Machine-learning estimates, not calculations

ML-predicted r2SCAN+rVV10 run on tetragonal CoPt (001) covered by cubic RuAl (110) finished: work of separation W_sep = 4.21 J m⁻²
ML-predicted r2SCAN+rVV10 run on Os(0001) on BN(110) (zinc blende structure) (remark: this method failed its lab check) finished: work of separation W_sep = 2.35 J m⁻²
ML-predicted r2SCAN+rVV10 run on tetragonal Ag2BaGeS4 (110) covered by cubic PbS (111) finished: work of separation W_sep = 0.72 J m⁻²
ML-predicted r2SCAN+rVV10 run on film of Pd (111) on CrB-type TaB (111) (remark: this method has passed no lab check, and failed one on pairs that react) finished: work of separation W_sep = 4.55 J m⁻²
ML-predicted r2SCAN+rVV10 run on Pnma Ca2SiO4(010) on R-3c PrAlO3(01-12) finished: work of separation W_sep = 2.2 J m⁻²
ML-predicted r2SCAN+rVV10 run on film of W (110) on rock salt-type VC (110) (remark: this method has passed no lab check, and failed one on pairs that react) finished: work of separation W_sep = 5.71 J m⁻²
ML-predicted r2SCAN+rVV10 run on Fm-3m NdSb(100) on P42/mnm IrO2(110) finished: work of separation W_sep = 2.7 J m⁻²
ML-predicted r2SCAN+rVV10 run on Au(001) on MgF2(110) (rutile structure) (remark: this method failed a lab check: a work of adhesion's change between two substrates) finished: work of separation W_sep = 0.53 J m⁻²
ML-predicted r2SCAN+rVV10 run on cubic ScPd3 (111) covered by cubic TbZn (110) finished: work of separation W_sep = 3.02 J m⁻²
ML-predicted r2SCAN+rVV10 run on cubic Rb2PbCl6 (111) covered by orthorhombic Pt2Ge3 (100) (remark: this method failed a lab check: work of separation) finished: work of separation W_sep = 1.68 J m⁻²
ML-predicted r2SCAN+rVV10 run on tetragonal Y2BiO2 (103) covered by orthorhombic NiGe (101) finished: work of separation W_sep = 1.55 J m⁻²
ML-predicted r2SCAN+rVV10 run on tetragonal AgInTe2 (110) covered by cubic Pd16S7 (110) (remark: this method failed a lab check: work of separation) finished: work of separation W_sep = 1.61 J m⁻²
ML-predicted r2SCAN+rVV10 run on trigonal Ho2O2Se (0001) covered by tetragonal Sn (110) (remark: this method failed a lab check: work of separation) finished: work of separation W_sep = 0.61 J m⁻²
ML-predicted r2SCAN+rVV10 run on Ir(111) on MgGa2O4(001) (spinel structure) (remark: this method failed a lab check: a work of adhesion's change between two substrates) finished: work of separation W_sep = 1.08 J m⁻²
ML-predicted r2SCAN+rVV10 run on hexagonal Os (10-10) covered by monoclinic Nb2Se3 (10-1) finished: work of separation W_sep = 1.73 J m⁻²
ML-predicted r2SCAN+rVV10 run on P-6m2 TaN(11-20) on Fd-3m MgCu2(111) finished: work of separation W_sep = 3.15 J m⁻²
ML-predicted r2SCAN+rVV10 run on rhombohedral BiFeO3 (11-20) covered by cubic ZnAl2O4 (110) finished: work of separation W_sep = 3.39 J m⁻²
ML-predicted r2SCAN+rVV10 run on orthorhombic Bi2SiO5 (100) covered by cubic AgCl (100) finished: work of separation W_sep = 0.71 J m⁻²
ML-predicted r2SCAN+rVV10 run on hexagonal BaAg5 (11-21) covered by cubic TmMg (100) finished: work of separation W_sep = 2.18 J m⁻²
ML-predicted r2SCAN+rVV10 run on Pa-3 SrN2O6(110) on Pm-3m SrTiO3(110) finished: work of separation W_sep = 0.73 J m⁻²
ML-predicted r2SCAN+rVV10 run on monoclinic MgWO4 (010) covered by orthorhombic GeSe (100) finished: work of separation W_sep = 0.32 J m⁻²
ML-predicted r2SCAN+rVV10 run on orthorhombic MgB4 (001) covered by cubic Co2FeAl (111) (remark: this method failed a lab check: work of separation) finished: work of separation W_sep = 4.11 J m⁻²
ML-predicted r2SCAN+rVV10 run on cubic DyH2 (111) covered by trigonal Ta2N (0001) finished: work of separation W_sep = 2.61 J m⁻²
ML-predicted r2SCAN+rVV10 run on cubic Cu (111) covered by cubic Cr (111) finished: work of separation W_sep = 2.96 J m⁻²
ML-predicted r2SCAN+rVV10 run on trigonal Se (10-10) covered by tetragonal ZrSiO4 (110) finished: work of separation W_sep = 0.21 J m⁻²
ML-predicted r2SCAN+rVV10 run on rhombohedral Sb2Te3 (0001) covered by cubic MgSe (100) finished: work of separation W_sep = 0.3 J m⁻²
ML-predicted r2SCAN+rVV10 run on orthorhombic HfGeTe4 (010) covered by orthorhombic InS (101) finished: work of separation W_sep = 0.23 J m⁻²
ML-predicted r2SCAN+rVV10 run on orthorhombic MgTi2O5 (001) covered by tetragonal Hf3Si2 (110) (remark: this method failed a lab check: work of separation) finished: work of separation W_sep = 3.1 J m⁻²
ML-predicted r2SCAN+rVV10 run on hexagonal Mo2GaC (10-10) covered by tetragonal TaP (101) finished: work of separation W_sep = 2.54 J m⁻²
ML-predicted r2SCAN+rVV10 run on monoclinic Zn2V2O7 (021) covered by cubic TiC (100) (remark: this method failed a lab check: work of separation) finished: work of separation W_sep = 0.72 J m⁻²
ML-predicted r2SCAN+rVV10 run on TiSi2 (001) (Cmcm) covered by orthorhombic Co2Si (100) finished: work of separation W_sep = 5.04 J m⁻²
ML-predicted r2SCAN+rVV10 run on cubic YP (100) covered by tetragonal Pt2Si (101) finished: work of separation W_sep = 1.91 J m⁻²